Neural-network predictions for possibly hypothetical materials

cubic VGa3P2O12 [I-43d] / ML-DFT-r2SCAN / bulk modulus: 52 GPa
rhombohedral CuGePS [R3m], magnesium dopant on a copper site / ML-DFT-HSE06 (remark: further charges may be stable) / transition level above valence band (+1/0): 0.57 eV
trigonal KNa8Sr3P5 [P-3m1] / ML-DFT-r2SCAN (remark: without LO-TO splitting) / top optical phonon: 267 cm⁻¹
orthorhombic YRhO3 [Pnma], 300 K / ML-DFT-r2SCAN / isotopically pure lattice thermal conductivity: 6.3 W/(m K)
Nb(110)–ML GeS interface / ML-r2SCAN+rVV10 / unrelaxed work of separation: 4.92 J/m²
WC(10-11)/cubic GeTe(110) / ML-r2SCAN+rVV10 (remark: this method failed a lab check) / work of separation: 2.27 J/m²
amorphous Hf0.7Ba0.3O1.7 on 4H-SiC / ML-r2SCAN with hybrid band edges (remark: a learned potential made the glass; this method failed a lab check) / electron barrier: 0.62 eV
a-As35Ag21Sb44 / ML-r2SCAN+rVV10 (remark: a learned potential made the glass) / formation energy: 0.13 eV/atom
monoclinic Sc6Se2Sn (110) [P21/c] / ML-DFT-r2SCAN / surface energy: 1.05 J/m²
LuAl2BiO8 [P2/c] / ML-DFT-HSE06 / estimated band gap: 2.52 eV
hexagonal ScRu2Ga3 [P6/mmm] / ML-DFT-r2SCAN / plasma frequency: 3.77 eV
amorphous 78SiO2–11Al2O3–11Y2O3 (mol%) / ML-r2SCAN+rVV10 (remark: a learned potential made the glass) / Young's modulus: 80 GPa
monoclinic Li2Al2Zn12Cd3Te16Se3 [C2], gadolinium dopant on a lithium site, in the growth limit that most favours this defect / ML-r2SCAN+rVV10 with HSE06 band edges (remark: further charges may be stable) / formation energy with Fermi level in mid gap: 1.60 eV
amorphous 48.6B2O3–38.1Al2O3–9.5GeO2–3.8P2O5 (mol%) / ML-r2SCAN+rVV10 (remark: a learned potential made the glass) / Young's modulus: 67 GPa
GaN with a Zr0.4Sn0.6O2 overlayer / ML-r2SCAN with hybrid band edges (remark: a learned potential made the glass; this method failed a lab check) / electron barrier: -0.27 eV
Pt [Fm-3m], dilute Sb solute / ML-DFT-r2SCAN / heat of solution from its element: -0.57 eV
amorphous SiO2/HfO2 with a mixed-oxide dipole layer (75% V, 25% Ga) / ML-DFT-r2SCAN (remark: a learned potential made the glass; this method failed a lab check; the HfO2 is largely crystalline) / threshold shift: -0.105 V
orthorhombic CuMg14CoO16 [Pmmm] / ML-r2SCAN+U / bulk modulus: 169 GPa
monoclinic Rb6Mg2Cd2CuF16 [C2/m] / ML-DFT-r2SCAN / hole mass: 25.8 m_e
rhombohedral NaZnPdPS [R3m] / ML-r2SCAN+rVV10 / shear modulus: 24.1 GPa
Ru(10-11)–ML MoS2 interface / ML-r2SCAN+rVV10 / unrelaxed work of separation: 1.86 J/m²
Ba3AlP3 [Cmce], (201) surface, from the bulk band edges / ML-DFT-HSE06 / ionization potential: 3.08 eV
a-Al0.62Ba0.27B0.11O0.559N0.537 / ML-r2SCAN+rVV10 (remark: a learned potential made the glass) / Young's modulus: 90 GPa
monoclinic Ba2NdAlSe5 (11-1) [Cm], from the bulk band edges / ML-r2SCAN+rVV10 (remark: 4f levels left out) / ionization potential: 4.89 eV